Estimated by a model fitted to DFT

{"formula": "K(110) covered by PtTe(0001)", "xc": "estimated r2SCAN+rVV10", "work of interfacial separation [J/m²]": 1}
{"formula": "MoSi2(101) covered by Re(0001)", "xc": "estimated r2SCAN+rVV10", "work of interfacial separation [J/m²]": 4.6}
{"formula": "TiGe2(111) covered by NiSi(011)", "xc": "estimated r2SCAN+rVV10", "work of interfacial separation [J/m²]": 2.4}
{"formula": "Cu2CdSiSe4(010) covered by CoSn2(101)", "xc": "estimated r2SCAN+rVV10", "remark": "this method failed a lab check: work of separation", "work of interfacial separation [J/m²]": 0.7}
{"formula": "Fm-3m KCl(100) on F-43m TaRuSb(110)", "xc": "estimated r2SCAN+rVV10", "work of interfacial separation [J/m²]": 0.5}
{"formula": "BaO(100) covered by Zn(0001)", "xc": "estimated r2SCAN+rVV10", "remark": "this method failed a lab check: work of separation", "work of interfacial separation [J/m²]": 0.8}
{"formula": "Cu(110) covered by Ta3B2(100)", "xc": "estimated r2SCAN+rVV10", "work of interfacial separation [J/m²]": 4.3}
{"formula": "P-6m2 MoP(10-10) on P63/mmc Ta4AlC3(0001)", "xc": "estimated r2SCAN+rVV10", "work of interfacial separation [J/m²]": 4.3}
{"formula": "Cu2S(101) covered by AlAs(110)", "xc": "estimated r2SCAN+rVV10", "work of interfacial separation [J/m²]": 0.9}
{"formula": "LaTaO4(100) covered by LiBr(100)", "xc": "estimated r2SCAN+rVV10", "work of interfacial separation [J/m²]": 0.8}
{"formula": "RbHoS2(11-20) covered by bcc W(110)", "xc": "estimated r2SCAN+rVV10", "remark": "this method failed a lab check: work of separation", "work of interfacial separation [J/m²]": 1.5}
{"formula": "AgAlTe2(110) covered by Pm(0001)", "xc": "estimated r2SCAN+rVV10", "remark": "this method failed a lab check: work of separation", "work of interfacial separation [J/m²]": 1.6}
{"formula": "perovskite CaSnO3(001) covered by Al(110)", "xc": "estimated r2SCAN+rVV10", "remark": "this method failed a lab check: work of separation", "work of interfacial separation [J/m²]": 2.5}
{"formula": "Li2CeP2(0001) covered by Zr2Se(010)", "xc": "estimated r2SCAN+rVV10", "remark": "this method failed a lab check: work of separation", "work of interfacial separation [J/m²]": 1.6}
{"formula": "LuIr2(100) covered by YNi2(100)", "xc": "estimated r2SCAN+rVV10", "work of interfacial separation [J/m²]": 5.2}
{"formula": "SnF3(111) covered by Cu2GeTe3(010)", "xc": "estimated r2SCAN+rVV10", "remark": "this method failed a lab check: work of separation", "work of interfacial separation [J/m²]": 0.2}